ML-r2SCAN meta-GGA gives Hg<sub>2</sub>NF in No. 227 a static permittivity of 15.5.